# Output of a DFT surrogate

- CaNi(PtO3)2 (space group R-3, rhombohedral), temperature: 300 K: ML-r2SCAN+U isotopically pure lattice thermal conductivity 20.9 W/(m K)
- Pt(111) deposited on TaN-ended Ta2N(−12−11) (ε-Fe2N structure): ML-r2SCAN+rVV10 (remark: this method failed a lab check) work of separation 5.07 J/m²
- amorphous Pr0.6Zn0.4O1.3 on GaN: ML-r2SCAN with hybrid band edges (remark: a learned potential made the glass; this method failed a lab check; 4f levels left out) electron barrier 0.80 eV
- MnMoNiMg (space group P4/nmm): ML-HSE predicted band gap 0.00 eV
- CaBrF3 (space group P-6m2, hexagonal): ML-PBE0 static dielectric constant 12.4
- Fr2PuO4 (space group I4/mmm, tetragonal), (107) surface plane: ML-r²SCAN surface energy 0.33 J/m²
- melt-quenched amorphous In–B–O (20.8 at.% In, 19.2 at.% B and 60 at.% O): ML-r2SCAN+rVV10 (remark: a learned potential made the glass) Young's modulus 87 GPa
- NbPdAl (space group P63/mmc): ML-r²SCAN predicted band gap 0.00 eV
- ZnO(10-10) covered by RuGa: ML-r²SCAN interface energy 1.27 J/m²
- GaAlO3 (space group Pna21, orthorhombic), N substitutional on O: ML-HSE (remark: further charges may be stable) transition level above valence band (0/-1) 1.90 eV
- V2Ni7Au3 (space group Fmmm), neutral Ni vacancy, Ni-rich: ML-r²SCAN formation energy 1.10 eV
- melt-quenched amorphous GeSiAsTe (atomic ratio Ge:Si:As:Te = 3:18:45:34): an ML model of a learned potential density 4.58 g/cm³
- P2CoIrO6 (space group Fm-3m, cubic), temperature: 300 K: ML-r2SCAN+U isotopically pure lattice thermal conductivity 8.0 W/(m K)
- a-SiO2/a-HfO2 (oxide layer: 50% Ge + 50% V): ML-r²SCAN (remark: a learned potential made the glass; this method failed a lab check; the HfO2 is largely crystalline) threshold shift -0.179 V
- BaInB3O7 (space group Cmme, orthorhombic): ML-r2SCAN+U electron effective mass 0.58 electron masses
- melt-quenched amorphous Zn–Al–O–N (28.5 at.% Zn, 22.4 at.% Al, 23.1 at.% O and 26 at.% N): ML-r²SCAN (remark: a learned potential made the glass) static dielectric constant 11.7
- monolayer PdSe2 on Sc(0001): ML-r2SCAN+rVV10 unrelaxed work of separation 6.06 J/m²
- Ta2FeMo (space group Fm-3m), (110) surface: ML-r²SCAN surface energy 2.78 J/m²
- Rb2LiAlF6 (space group R-3m, rhombohedral): ML-r²SCAN static dielectric constant 6.6
- Na6Al2Cd9HgTe16 (space group P-1): ML-r2SCAN and r2SCAN+rVV10 electronic permittivity 6.55
- ThTi2O6 (thorium titanate) (space group P-31m, trigonal), neutral O vacancy, O-rich limit: ML-r²SCAN formation energy 6.08 eV
- Rb5YbMo6O22 (space group C2/m): ML-r²SCAN predicted band gap 1.09 eV
- Si1−xGex (x = 0.0625)/Si1−xGex (x = 0.5) heterojunction (substrate: Si(001)): ML-HSE06 + spin-orbit coupling (remark: this method failed a lab check) hole barrier from the first layer into the second -0.46 eV
- Sc4As3Se (space group Pm-3m, cubic): ML-r²SCAN predicted band gap 0.00 eV
- NdNi2Sb2 (space group I4/mmm, tetragonal): ML-r²SCAN formation energy -0.63 eV per atom
- a-Hf0.6Nb0.4O2.2/InP interface: ML-r2SCAN with hybrid band edges (remark: a learned potential made the glass; this method failed a lab check) electron barrier 1.76 eV
- LaScGa6Sb2Se15 (space group Cmc21, orthorhombic), (131) surface plane: ML-r²SCAN surface energy 0.35 J/m²
- crystalline Ag3Mo/a-ZrO2 gate stack: ML-r²SCAN (remark: a learned potential made the glass) unrelaxed work of separation 1.25 J/m²
- MgZn3Ga (space group P2/m, monoclinic): ML-r²SCAN plasma frequency 7.18 eV
- Li4BiTlO6 (space group C2): ML-r²SCAN electron effective mass 0.49 electron masses
- YPd5Sn2 (space group I4/mmm, tetragonal), (101) surface plane: ML-r²SCAN work function 4.39 eV
- tetragonal Ca2ZnN2(110)/trigonal La2O2S(0001) interface: ML-r2SCAN+rVV10 (remark: this method failed a lab check) work of separation 0.94 J/m²